Estimates, from a fitted model

For each compound: ML-estimated C12 [GPa]; ML-estimated formation enthalpy [eV per atom]; ML-estimated bulk modulus [GPa]; ML-estimated highest optical phonon frequency [cm⁻¹]
Ag₀.₉₉₇₇Au₀.₀₀₂₃: 90 0.00 103 170
Ni₀.₅₄Rh₀.₄₆: 170 0.00 224 240
Ti₃N₁.₂₁O₀.₀₈: 130 -1.29 189 620
F₂: 3.6 -0.22 4.01 1100
Sr₂Cr₃H₈N₂O₁₂: 32 -1.59 44.9 2900
MgO9Pb3Sb2: 74 -1.68 104 740
BaCoAg₃F₇: 51 -2.20 61 480
InCl3 [R-3c]: 9 -1.41 13.3 310
YHo₃Au₁₂: 90 -0.69 116 180
Sr(HO)2 [P-3m1]: 29 -2.01 31.4 3900
Tm₀.₉₅Nd₀.₀₅: 32 -0.08 45.6 140
Ta0.1W0.9: 200 -0.06 299 240
Li0.98Na0.02Cl: 22 -2.12 33.8 220
KCl₀.₆₄Br₀.₃₆: 7.4 -2.19 17.5 160
CsCu₂Cl₅: 11 -1.18 14.5 340
K₂AgBiF₆: 34 -2.35 41.1 470
ReMoSeO₆: 49 -1.51 44.6 980
Ga₀.₆₁Ni₀.₃₂₂Ir₀.₁₃₈Co₀.₉₃: 170 -0.28 194 280
Bi₀.₇₇Sb₀.₂₃: 25 -0.01 34.6 110
Mn₀.₆Ni₀.₄CO₃: 100 -1.68 117 1500
Sc₀.₈₉V₀.₁₁N₀.₈₆O₀.₁₃: 110 -2.19 195 680
Sc₂Ti₂O₇: 130 -3.56 195 820
Cs₂AgBiF₆: 35 -2.38 43.8 440
K₈Ag₂O₅: 19 -1.19 35.3 400
La₂₁Mn₈P₇C₁₂: 39 -0.78 75 570
CsBa₄VIrO₉: 48 -2.55 68 830
Yb₀.₉₆Er₀.₀₄Si₃: 43 -0.40 94 390
Pr₂₁Fe₈Tl₇C₁₂: 40 -0.38 76 480
yttrium(III) telluride: 19 -1.61 39.1 180
ordered Cs₀.₅Rb₀.₅Cl: 7.9 -2.27 17.1 130
Fe₀.₃Co₀.₇Si: 130 -0.46 208 450